Estimates, from a fitted model

# ML-estimated bulk modulus [GPa]; ML-estimated melting point [kelvin]
K₀.₄Na₀.₆NbO₃, 129 1575
Ba4PdO6 (R-3c), 88 1823
TlSb₅O₈, 30.7 923
LuO₁₅Sm₄Ta₃, 155 2317
Mg(GdH₄)₂, 67 1185
Nb2Ca2Sb, 72 1690
Mn(NO₃)₃, 20.3 471
ZrSn₁₂, 55 674
Nb₀.₉₇Hf₀.₀₃C₀.₉₆₄, 297 3714
Mg₂MnH₆, 66 1098
YPbClO₂, 57 1476
Ta₀.₈Nb₀.₂, 191 2968
Ba2CaTl2(ZnO4)2 (I4/mmm), 103 1539
rhodium bromide, 23.5 730
trifluoroarsine, 9.1 299
SiMo₃Pt₂, 284 1921